Machine-learning estimates, not calculations

{"compound": "ScNiBi(110) [F-43m] covered by LaZn(110) [Pm-3m]", "method": "ML-estimated r2SCAN+rVV10", "remark": "this method failed a lab check: work of separation", "W_sep [J m⁻²]": 1.97}
{"compound": "CuGaSe2(101) [I-42d] covered by SrZrN2(10-14) [R-3m]", "method": "ML-estimated r2SCAN+rVV10", "W_sep [J m⁻²]": 0.82}
{"compound": "FePt(001) [P4/mmm] covered by Be(0001) [P63/mmc]", "method": "ML-estimated r2SCAN+rVV10", "W_sep [J m⁻²]": 4.58}
{"compound": "HfO2(11-1) [P21/c] covered by RbO(011) [Immm]", "method": "ML-estimated r2SCAN+rVV10", "W_sep [J m⁻²]": 0.4}
{"compound": "Ti3Al(0001) [P63/mmc] covered by TaSi2(0001) [P6422]", "method": "ML-estimated r2SCAN+rVV10", "W_sep [J m⁻²]": 4.96}
{"compound": "Er2O2Se(0001) [P-3m1] covered by ScRh3(100) [Pm-3m]", "method": "ML-estimated r2SCAN+rVV10", "remark": "this method failed a lab check: work of separation", "W_sep [J m⁻²]": 1.98}
{"compound": "Ta2Ni(110) [I4/mcm] covered by FeRh(100) [Pm-3m]", "method": "ML-estimated r2SCAN+rVV10", "W_sep [J m⁻²]": 4.76}
{"compound": "Sc5Ge3(10-10) [P63/mcm] covered by NiS(11-20) [R3m]", "method": "ML-estimated r2SCAN+rVV10", "W_sep [J m⁻²]": 3.12}
{"compound": "NaCl(110) [Fm-3m] covered by AgCd2GaS4(100) [Pmn21]", "method": "ML-estimated r2SCAN+rVV10", "W_sep [J m⁻²]": 0.4}
{"compound": "NiFe2O4(100) [Imma] [spinel (110)] covered by InP(110) [F-43m]", "method": "ML-estimated r2SCAN+rVV10", "W_sep [J m⁻²]": 1.42}
{"compound": "Ba2OTe(001) [P4/nmm] covered by InTaO4(010) [P2/c]", "method": "ML-estimated r2SCAN+rVV10", "W_sep [J m⁻²]": 1.24}
{"compound": "CuGaO2(11-20) [R-3m] covered by NbN(10-10) [P-6m2]", "method": "ML-estimated r2SCAN+rVV10", "remark": "this method failed a lab check: work of separation", "W_sep [J m⁻²]": 0.98}
{"compound": "Cs2PbCl6(100) [Fm-3m] covered by V3Si(100) [Pm-3n]", "method": "ML-estimated r2SCAN+rVV10", "remark": "this method failed a lab check: work of separation", "W_sep [J m⁻²]": 0.76}
{"compound": "KTbS2(10-11) [R-3m] covered by Sn(110) [I41/amd]", "method": "ML-estimated r2SCAN+rVV10", "remark": "this method failed a lab check: work of separation", "W_sep [J m⁻²]": 0.59}
{"compound": "P21/c MoO2(010) on P63/mmc WS2(0001)", "method": "ML-estimated r2SCAN+rVV10", "remark": "this method failed a lab check: work of separation", "W_sep [J m⁻²]": 0.25}
{"compound": "Zr(0001) bonded to Co-terminated CoSi(111)", "method": "ML-estimated r2SCAN+rVV10", "remark": "this method has passed no lab check, and failed one on pairs that react", "W_sep [J m⁻²]": 4.25}
{"compound": "MnSb(10-10) [P63/mmc] covered by LuPd(100) [Pm-3m]", "method": "ML-estimated r2SCAN+rVV10", "W_sep [J m⁻²]": 2.45}
{"compound": "KH(110) [Fm-3m] covered by ThN(100) [Fm-3m]", "method": "ML-estimated r2SCAN+rVV10", "remark": "this method failed a lab check: work of separation", "W_sep [J m⁻²]": 0.59}
{"compound": "MgI2(0001) [P-3m1] covered by LiOH(001) [P4/nmm]", "method": "ML-estimated r2SCAN+rVV10", "W_sep [J m⁻²]": 0.17}
{"compound": "CuPd(110) bonded to LaOCl(001)", "method": "ML-estimated r2SCAN+rVV10", "remark": "this method failed a lab check: a work of adhesion's change between two substrates", "W_sep [J m⁻²]": 0.65}
{"compound": "Im-3m Nb(110) on Cmcm TiSi2(010)", "method": "ML-estimated r2SCAN+rVV10", "W_sep [J m⁻²]": 4.49}
{"compound": "Pt(111) [Fm-3m] covered by LaPd3(110) [Pm-3m]", "method": "ML-estimated r2SCAN+rVV10", "W_sep [J m⁻²]": 3.48}
{"compound": "Ir(001) bonded to B-terminated VB2(0001)", "method": "ML-estimated r2SCAN+rVV10", "remark": "this method has passed no lab check, and failed one on pairs that react", "W_sep [J m⁻²]": 5.23}
{"compound": "Nb(110) bonded to Bi2O3(−101)", "method": "ML-estimated r2SCAN+rVV10", "remark": "this method failed a lab check: a work of adhesion's change between two substrates", "W_sep [J m⁻²]": 2.63}
{"compound": "CaZn2As2(10-11) [P-3m1] covered by SrNbO3(010) [Pnma]", "method": "ML-estimated r2SCAN+rVV10", "remark": "this method failed a lab check: work of separation", "W_sep [J m⁻²]": 1.08}
{"compound": "PbSe(110) [Fm-3m] covered by ThSe(100) [Fm-3m]", "method": "ML-estimated r2SCAN+rVV10", "remark": "this method failed a lab check: work of separation", "W_sep [J m⁻²]": 0.97}
{"compound": "FeAl3Si2(001) [Pbcn] covered by In(101) [I4/mmm]", "method": "ML-estimated r2SCAN+rVV10", "W_sep [J m⁻²]": 1.75}
{"compound": "Zn(0001) bonded to Ta-terminated Ta2N(10−11)", "method": "ML-estimated r2SCAN+rVV10", "remark": "this method has passed no lab check, and failed one on pairs that react", "W_sep [J m⁻²]": 3.43}
{"compound": "TlBiS2(10-14) [R-3m] covered by As2O5(100) [P212121]", "method": "ML-estimated r2SCAN+rVV10", "W_sep [J m⁻²]": 1.27}
{"compound": "P63/mmc Zr(10-10) on P63/mmc VP(10-10)", "method": "ML-estimated r2SCAN+rVV10", "W_sep [J m⁻²]": 3.76}
{"compound": "P4/mmm BaNb4O6(001) on F-43m TiCoSb(100)", "method": "ML-estimated r2SCAN+rVV10", "remark": "this method failed a lab check: work of separation", "W_sep [J m⁻²]": 1.71}
{"compound": "GeSe(001) [Pnma] covered by Sb(0001) [R-3m]", "method": "ML-estimated r2SCAN+rVV10", "remark": "this method failed a lab check: work of separation", "W_sep [J m⁻²]": 0.3}